Machine-learning estimates, not calculations

Compound & Theory & Remark & Result \\
\hline
cubic NiAl(110)/tetragonal NbAs(001) stack & estimated r²SCAN+rVV10 & - & work of separation (WoS) 3.89 J m-2 \\
Sc(0001)/NaTaO3(120) & estimated r²SCAN+rVV10 & this method failed a lab check: a work of adhesion's change between two substrates & interfacial cleavage energy 2.42 J m-2 \\
Tl(0001) on BeO(10−10) (wurtzite structure) & estimated r²SCAN+rVV10 & this method failed a lab check: a work of adhesion's change between two substrates & interfacial cleavage energy 0.45 J m-2 \\
hexagonal Ru(10-11)/half-Heusler ThNiSn(110) stack & estimated r²SCAN+rVV10 & this method failed a lab check: work of separation & work of separation (WoS) 3.64 J m-2 \\
tetragonal Cu2CdSiTe4(110)/rhombohedral RbErS2(10-14) stack & estimated r²SCAN+rVV10 & - & work of separation (WoS) 0.47 J m-2 \\
β-W(111)/cubic LaH2(111) stack & estimated r²SCAN+rVV10 & - & work of separation (WoS) 3.15 J m-2 \\
P63/mcm Y5Ge3(10-10) on I41/amd Sn(101) & estimated r²SCAN+rVV10 & - & work of separation (WoS) 2.23 J m-2 \\
hexagonal Hf(0001)/orthorhombic K2PtS2(011) stack & estimated r²SCAN+rVV10 & this method failed a lab check: work of separation & work of separation (WoS) 1.28 J m-2 \\
MAX-phase Zr2InN(0001)/hexagonal Ta4AlC3(0001) stack & estimated r²SCAN+rVV10 & - & work of separation (WoS) 4.34 J m-2 \\
cubic SrHg(111)/CsCl-type TbZn(111) stack & estimated r²SCAN+rVV10 & - & work of separation (WoS) 1.88 J m-2 \\
Im-3m Na(100) on I4/mmm Ca4Bi2O(001) & estimated r²SCAN+rVV10 & this method failed a lab check: work of separation & work of separation (WoS) 0.37 J m-2 \\
cubic V3Si(100)/eulytite-type Bi4Ge3O12(100) stack & estimated r²SCAN+rVV10 & this method failed a lab check: work of separation & work of separation (WoS) 2.58 J m-2 \\
Cmcm NiB(010) on I41/amd Sn(100) & estimated r²SCAN+rVV10 & - & work of separation (WoS) 1.71 J m-2 \\
cubic RuAl(110)/cubic InAs(100) stack & estimated r²SCAN+rVV10 & this method failed a lab check: work of separation & work of separation (WoS) 2.39 J m-2 \\
hexagonal Hf(0001)/rhombohedral GaF3(0001) stack & estimated r²SCAN+rVV10 & this method failed a lab check: work of separation & work of separation (WoS) 3.07 J m-2 \\
tetragonal MnGa(001)/tetragonal TiH2(101) stack & estimated r²SCAN+rVV10 & - & work of separation (WoS) 2.93 J m-2 \\
β′-TaRu(110)/cubic Ir(100) stack & estimated r²SCAN+rVV10 & - & work of separation (WoS) 7.04 J m-2 \\
oP10-CrB4(101)/cubic LuMg(110) stack & estimated r²SCAN+rVV10 & - & work of separation (WoS) 3.33 J m-2 \\
hexagonal MoN(10-10)/L12 NbRh3(100) stack & estimated r²SCAN+rVV10 & - & work of separation (WoS) 4.95 J m-2 \\
cubic ScAs(100)/orthorhombic Zn2SnO4(001) [spinel (100)] stack & estimated r²SCAN+rVV10 & this method failed a lab check: work of separation & work of separation (WoS) 1.48 J m-2 \\
L12 NbIr3(100)/trigonal Si3N4(10-10) stack & estimated r²SCAN+rVV10 & this method failed a lab check: work of separation & work of separation (WoS) 3.18 J m-2 \\
rhombohedral BaSnF6(01-12)/pyrochlore Gd2Ti2O7(110) stack & estimated r²SCAN+rVV10 & - & work of separation (WoS) 0.89 J m-2 \\
α-Po(100)/monoclinic MgGeO3(110) stack & estimated r²SCAN+rVV10 & this method failed a lab check: work of separation & work of separation (WoS) 0.4 J m-2 \\
cubic FeNi3(111)/rhombohedral Sb2Te3(0001) stack & estimated r²SCAN+rVV10 & this method failed a lab check: work of separation & work of separation (WoS) 1.49 J m-2 \\